Crystal, Symmetry, Case, Functional, Remark, Result
TiHfO4, Cmc21, -, ML-r²SCANh, without LO-TO splitting, top zone-centre optical mode 830 1/cm
GaAl2GeSiP3, P1, (001) surface, ML-r2SCAN meta-GGA, -, r²SCAN adsorption energy of H -0.2 eV
Pd2AuHg (001), No. 139, -, ML-RPBE, -, adsorption energy of atomic nitrogen at the GGA-RPBE level 2.2 eV
"SrHfxTi1−xO3 (x = 0.75)/SrxCa1−xHfO3 (x = 0.5) heterostructure, (001) orientation, at the in-plane lattice constant of KTaO3", -, -, an ML model of a dielectric-dependent hybrid+SOC, this method failed a lab check, barrier height for holes going from SrHf0.75Ti0.25O3 to Sr0.5Ca0.5HfO3 0.2 eV